Estimated by a model fitted to DFT

silicon, complex of C on the Si site and interstitial Co by estimated HSE06 → binding energy (positive if they attract) (C_Si(0) + Co_i(+1) → C_Si–Co_i(+1)) -0.11 eV